# ML estimates for real and hypothetical materials (not first-principles results)

Q: What does ML-r2SCAN+U give for AgYO2 (P63/mmc, no. 194)?
A: The effective mass of electrons is 0.66 m0.

Task: estimate the ML-r2SCAN+rVV10 with HSE06 band edges result for R-3m LiPb(01-12) on F-43m BP(100) (remark: this method failed a lab check).
Answer: n-type Schottky barrier 1.23 eV

Task: estimate the ML-DFT (r2SCAN) result for the (01-1) surface of Ti20In5As6N9 (P-1).
Answer: work function φ 3.92 eV

Task: estimate the ML-DFT (r2SCAN) result for NaLaScTaO6 (Pc, no. 7).
Answer: m_h* 4.8 m0

Task: estimate the ML-DFT (r2SCAN) result for the (100) surface of Mg3PI3 (I4132).
Answer: γ_surf 0.26 J m-2

Task: estimate the ML-r2SCAN+D3 result for amorphous Ge0.2As0.41Se0.23S0.16 (remark: a learned potential made the glass).
Answer: formation energy -0.05 eV/atom

Q: What does ML-r2SCAN and HSE06 give for CaMn2P2 (I4/mmm, no. 139)?
A: The static ε_r is 25.3.

Q: What does ML-r2SCAN+rVV10 give for RbBe2F5 (P31m, no. 157)?
A: The bulk modulus is 30.2 GPa.

Task: estimate the ML-DFT (r2SCAN) result for crystalline Hf3VC4 on amorphous HfO2 (remark: a learned potential made the glass; this method failed a lab check).
Answer: effective metal work function 4.30 eV

Task: estimate the ML-DFT (r2SCAN) result for Ta3MnV3ZnTe12 (R3m, no. 160).
Answer: Drude plasma frequency 0.74 eV

Task: estimate the ML-hybrid DFT (HSE06) result for ZnBe4PoTe4 (R3m).
Answer: estimated E_gap 2.20 eV

Q: What does ML-DFT (r2SCAN) give for Zr6AgAs2 (P-62m, no. 189)?
A: The Drude plasma frequency is 2.92 eV.

Task: estimate the ML-DFT (r2SCAN) result for Cd2Ta2O7 (Fd-3m, no. 227).
Answer: effective mass of electrons 0.34 m0

Task: estimate the ML-HSE06 + SOC result for In0.5625Ga0.4375As/In0.9375Al0.0625As0.875Sb0.125 on GaSb(110) (remark: this method failed a lab check).
Answer: CBM of In0.9375Al0.0625As0.875Sb0.125 relative to In0.5625Ga0.4375As 0.20 eV

Task: estimate the ML-DFT (r2SCAN) result for Zr21Sc7V9C36 (P-1, no. 2).
Answer: E_f -0.81 eV/atom

Task: estimate the ML-r2SCAN+rVV10 result for the (110) surface of Cs2MgGeTe4 (I-42m, no. 121).
Answer: γ_surf 0.28 J m-2

Task: estimate the ML-RPBE result for the (112) surface of Tm2TiV24 (P422, no. 89).
Answer: E_ads of CO (RPBE) -2.92 eV

Task: estimate the ML-r2SCAN+rVV10 result for ML GeS in contact with VTe2.
Answer: unrelaxed work of separation W_sep 0.32 J m-2

Q: What does ML-hybrid DFT (HSE06) give for Sr2VO4 (P-1, no. 2)?
A: The ε_inf is 3.54.

Task: estimate the ML-DFT (r2SCAN) result for LiScS2 (R-3m, no. 166).
Answer: isotope-pure κ_ph at room temperature, averaged over directions (BTE, r2SCAN) 4.7 W m-1 K-1

Task: estimate the ML-DD-RSH-CAM result for N vacancy in CsCd(SCN)3 (Cm) (remark: further charges may be stable).
Answer: donor level (+1/0) above E_v 3.23 eV

Q: What does ML-DFT (r2SCAN) give for Bi2MoO6 (Cmce, no. 64)?
A: The effective mass of electrons is 0.47 m0.

Task: estimate the ML-DFT (r2SCAN) result for Se solute in Cu at 700 K.
Answer: free energy change per solute atom on segregation from the bulk to grain boundaries -0.80 eV

Q: What does an ML model of a dielectric-dependent hybrid + SOC give for LaAl0.5Sc0.5O3/NaSbO3 grown on LaGaO3(001) (remark: this method failed a lab check)?
A: The VBM of LaAl0.5Sc0.5O3 relative to NaSbO3 is 0.72 eV.